Estimated by a model fitted to DFT

| formula | space group | system | theory | remark | result |
|---|---|---|---|---|---|
| HfO2 | No. 29 | complex of a Na-on-Hf substitution and H in an interstitial position | ML-HSE | - | association energy (positive if bound) for Na_Hf^{•} + H_i^{•} ⇌ (Na_Hf-H_i)^{••} 0.38 eV |
| zinc blende InP | - | complex of a N-on-P substitution and Li in an interstitial position | ML-HSE | - | association energy (positive if bound) for Fermi energy at the conduction band edge 0 eV |
| Si-I | - | complex of a substitutional As atom and a substitutional Cl atom | ML-predicted HSE | - | association energy (positive if bound) for Fermi energy at mid-gap 0.77 eV |
| sinoite (Si2N2O) | - | complex of a N vacancy defect and vanadium in an interstitial position | ML-estimated HSE | - | association energy (positive if bound) for v_N^{•} + vanadium_i^{•} ⇌ (v_N-vanadium_i)^{••} 1.75 eV |
| beta-Si3N4 | - | complex of an As-on-Si substitution and a C-on-N substitution | ML-estimated HSE | - | association energy (positive if bound) for neutral defects 3.68 eV |
| ordered Hf0.5Zr0.5O2 | No. 7 | complex of a Li-on-Zr substitution and F in an interstitial position, an ordered alloy | ML-HSE | - | association energy (positive if bound) for Li_Zr′′′ + F_i′ ⇌ (Li_Zr-F_i)′′′′ 0.17 eV |
| diamond-cubic Ge | Fd-3m | Be on Ge's site next to interstitial Cr | ML-HSE | - | association energy (positive if bound) for Be_Ge′′ + Cr_i^{•} ⇌ (Be_Ge-Cr_i)′ 0.9 eV |
| beta-Ga2O3 | - | complex of a Na-on-Ga substitution and a Re-on-Ga substitution | ML-estimated HSE | - | association energy (positive if bound) for Na_Ga^{×} + Re_Ga^{•••} ⇌ (Na_Ga-Re_Ga)^{•••} 1.28 eV |
| 4H-SiC | No. 186 | complex of a Ga-on-Si substitution and a S-on-Si substitution | ML-predicted HSE | - | association energy (positive if bound) for neutral defects 2.74 eV |
| rutile GeO2 | - | complex of vanadium in an interstitial position and vanadium in an interstitial position | ML-predicted HSE | - | association energy (positive if bound) for neutral defects 2.02 eV |
| ceria (CeO2) | Fm-3m | Ag on Ce's site next to interstitial Li | surrogate HSE | - | association energy (positive if bound) for neutral defects 3.64 eV |
| alpha-Al2O3 | - | complex of a S-on-O substitution and C in an interstitial position | estimated HSE | - | association energy (positive if bound) for Fermi energy at the valence band edge -2.75 eV |
| AlAs | No. 216 | interstitial W (W_i) diffusion, zinc-blende, q=+4 | estimated HSE | - | migration barrier 1.87 eV |
| AlN | No. 186 | diffusion of the As_Al-v_Al complex, wurtzite, q=-1 | surrogate r²SCAN | - | migration barrier 2.91 eV |
| 2H-MoS2 | No. 194 | complex of a Mg-on-Mo substitution and Mn in an interstitial position | ML-predicted HSE | - | association energy (positive if bound) for Mg_Mo′′ + Mn_i^{••} ⇌ (Mg_Mo-Mn_i)^{×} 2.27 eV |
| InGaZnO4 | P2/m | Cd on Ga's site next to Lu on In's site, an ordered alloy | estimated HSE | - | association energy (positive if bound) for neutral defects 0.09 eV |
| ZrSiO4 | No. 141 | interstitial Ge (Ge_i) diffusion, zircon-type, q=0 | ML-estimated HSE | - | migration barrier 0.41 eV |
| wurtzite ZnO | - | complex of a Ti-on-Zn substitution and Cr in an interstitial position | ML-estimated HSE | shallow levels aren't counted | charge-state transition level (3+/2+) referenced to the VBM 1.15 eV |
| diamond (C) | - | complex of a substitutional Ag atom and a substitutional Na atom | ML-estimated HSE | - | association energy (positive if bound) for Fermi energy at mid-gap 7.31 eV |
| Sc2O3 | No. 206 | diffusion of the Cu_Sc-v_Sc complex, bixbyite, q=-5 | surrogate r²SCAN | - | migration barrier 2.19 eV |
| wurtzite GaN | No. 186 | complex of a B-on-Ga substitution and O in an interstitial position | ML-predicted HSE | - | association energy (positive if bound) for B_Ga^{•} + O_i^{•} ⇌ (B_Ga-O_i)^{••} 1.29 eV |
| cuprite Cu2O | - | complex of a Ba-on-Cu substitution and a Cu-on-O antisite | estimated HSE | - | association energy (positive if bound) for neutral defects 1.57 eV |
| Ti | P63/mmc | Hf migration by the vacancy mechanism, hcp, on Ti's site, paired with a vacancy of Ti | ML-predicted r²SCAN | - | migration barrier 0.7 eV |
| MgO | No. 225 | interstitial Y (Y_i) diffusion, rock-salt, q=+3 | ML-estimated r²SCAN | - | migration barrier 2.74 eV |